Surrogate-model predictions

Fm-3m TiN(100)/Fm-3m YP(100) stack
functional: ML-estimated r2SCAN+rVV10
work of separation: 0.95 J m⁻²

P-3m1 Ag2F(01-11)/Im-3m Mo(100) stack
functional: ML-estimated r2SCAN+rVV10
work of separation: 2.97 J m⁻²

P63/mmc K3P(10-10) on P42/mnm MnF2(100)
functional: ML-estimated r2SCAN+rVV10
work of separation: 0.85 J m⁻²

Im-3m Na(110) on P-421c Pd4S(110)
functional: ML-estimated r2SCAN+rVV10
work of separation: 1.88 J m⁻²

Pm-3m Ba3SnO(110)/Ia-3 Gd2O3(110) stack
functional: ML-estimated r2SCAN+rVV10
remark: this method failed a lab check: work of separation
work of separation: 1.27 J m⁻²

Cmcm ScGe2(010)/Pm-3m LuMg(111) stack
functional: ML-estimated r2SCAN+rVV10
work of separation: 3.11 J m⁻²

6H SiC(0001)A on Pnma CaH2(001)
functional: ML-estimated r2SCAN+rVV10
work of separation: 1.88 J m⁻²

P-3m1 Ni2In3(10-10)/Im-3m Na(111) stack
functional: ML-estimated r2SCAN+rVV10
work of separation: 1.4 J m⁻²

Fd-3m LuRh2(110)/Ibam Ba2ZnSb2(011) stack
functional: ML-estimated r2SCAN+rVV10
remark: this method failed a lab check: work of separation
work of separation: 2.06 J m⁻²

P3_121 GaPO4(0001)/P6_3/mmc GaSe(0001) stack
functional: ML-estimated r2SCAN+rVV10
work of separation: 0.33 J m⁻²

P-6m2 LiPd(0001)/Fm-3m Pb(110) stack
functional: ML-estimated r2SCAN+rVV10
work of separation: 2.03 J m⁻²

Bi(0001) deposited on Ti-terminated CaTiO3(010) (orthorhombic perovskite type)
functional: ML-estimated r2SCAN+rVV10
remark: this method failed a lab check: a work of adhesion's change between two substrates
work of separation: 0.41 J m⁻²

Fm-3m DyH2(111)/Fd-3m ZrW2(111) stack
functional: ML-estimated r2SCAN+rVV10
work of separation: 2.89 J m⁻²

Pm-3m TiTc(100)/Pa-3 MgSe2(100) stack
functional: ML-estimated r2SCAN+rVV10
remark: this method failed a lab check: work of separation
work of separation: 2.94 J m⁻²

P6_3/mmc AuSn(0001)/Pm-3m ScPt3(111) stack
functional: ML-estimated r2SCAN+rVV10
work of separation: 2.61 J m⁻²

P2_1/m TaS3(10-2)/P2_1/m Ta2Se3(10-1) stack
functional: ML-estimated r2SCAN+rVV10
work of separation: 0.4 J m⁻²